Values estimated by a neural network (not simulated directly)

Calculations on Br on S's site in Mg2Cd2SeS3 (R3m) (in the growth that favours it most) with ML-r2SCAN+rVV10 with HSE06 band edges (remark: further charges may be stable) yield a formation energy with Fermi level in mid gap of 0.02 eV.
With ML-r2SCAN+rVV10 with HSE06 band edges, we obtain for Li$_{i}$ in SnMgCu$_{2}$Te$_{4}$ (#121) (in the growth regime where the defect forms most readily) (remark: further charges may be stable) a formation energy with Fermi level in mid gap of 0.64 eV.
With ML-r2SCAN+rVV10 with HSE06 band edges, we obtain for V$_{Te}$ in Fe$_{6}$Cd$_{4}$Te$_{13}$ (#217) (in the growth regime where the defect forms most readily) (remark: further charges may be stable) a formation energy with Fermi level in mid gap of 1.96 eV.
Calculations on Zr$_{Tb}$ in ordered TbGaSe$_{1.5}$S$_{0.5}$ (#5) with an ML model of the study of a defect (r2SCAN+rVV10, against HSE06's band edges) (remark: further charges may be stable) yield a defect's formation energy in mid-gap, under the growth that favours it of 0.95 eV.
Calculations on interstitial Te in Mg4TeS3 (P-43m) (in the growth that favours it most) with ML-r2SCAN+rVV10 with HSE06 band edges (remark: further charges may be stable) yield a formation energy with Fermi level in mid gap of 2.32 eV.
Calculations on Co$_{i}$ in tungsten diselenide (WSe$_{2}$) (#194) (in the growth regime where the defect forms most readily) with ML-r2SCAN+rVV10 with HSE06 band edges (remark: further charges may be stable) yield a formation energy with Fermi level in mid gap of 2.00 eV.
With ML-r2SCAN with HSE06 band edges, we obtain for Sr$_{Sc}$ in Sc$_{2}$Sr$_{3}$O$_{6}$ (#139) (in the growth regime where the defect forms most readily) (remark: further charges may be stable) a formation energy with Fermi level in mid gap of 1.17 eV.
With ML-r2SCAN+rVV10 with HSE06 band edges, we obtain for V$_{Te}$ in Sb$_{2}$TeS$_{2}$ (#166) (in the growth regime where the defect forms most readily) (remark: further charges may be stable) a formation energy with Fermi level in mid gap of 0.79 eV.